amorphous Ti43Al42Hf15 oxynitride with 36% N by ML-r²SCAN (remark: a learned potential made the glass) => static dielectric constant 20.4